Estimated by a model fitted to DFT

crystal	functional	remark	result
titanium carbide (001) with an AgMg(110) overlayer	estimated r2SCAN+rVV10	this method has passed no lab check, and failed one on pairs that react	ideal work of separation (W$_{sep}$) 1.73 J/m2
I4/mmm bismuth oxytelluride (112) covered by Fm$\bar{3}$m copper(111)	estimated r2SCAN+rVV10	this method failed a lab check: work of separation	separation work 1.25 J/m2
Im$\bar{3}$m tungsten(110) covered by P6$_3$/mmc erbium(0001)	estimated r2SCAN+rVV10	-	separation work 3.72 J/m2
I4/mcm Cr$_5$B$_3$(001) covered by P6$_3$/mmc hafnium(0001)	estimated r2SCAN+rVV10	-	separation work 5.18 J/m2
Immm RbO(001) covered by P4$_2$/mnm germanium dioxide (100)	estimated r2SCAN+rVV10	-	separation work 0.52 J/m2
Cmcm SrSn(010) on R-3m RbNdSe2(10-11)	estimated r2SCAN+rVV10	this method failed a lab check: work of separation	separation work 0.45 J/m2
F$\bar{4}$3m zinc selenide (110) covered by Fm$\bar{3}$m scandium antimonide (100)	estimated r2SCAN+rVV10	this method failed a lab check: work of separation	separation work 0.3 J/m2
P6/mmm SrPd$_5$(0001) covered by Fm$\bar{3}$m nickel disilicide (110)	estimated r2SCAN+rVV10	-	separation work 3.63 J/m2
P4/mbm rubidium tetrafluoroaluminate (001) covered by Fm$\bar{3}$m actinium(111)	estimated r2SCAN+rVV10	this method failed a lab check: work of separation	separation work 0.08 J/m2
ditungsten carbide (101) with a nickel(111) overlayer	estimated r2SCAN+rVV10	this method has passed no lab check, and failed one on pairs that react	ideal work of separation (W$_{sep}$) 4.28 J/m2
P6$_3$/mmc dihafnium sulfide (10$\bar{1}$0) covered by P6$_3$/mmc cobalt(10$\bar{1}$0)	estimated r2SCAN+rVV10	-	separation work 3.64 J/m2
Cmcm CrB(010) on Pm-3m LuPd(111)	estimated r2SCAN+rVV10	-	separation work 3.37 J/m2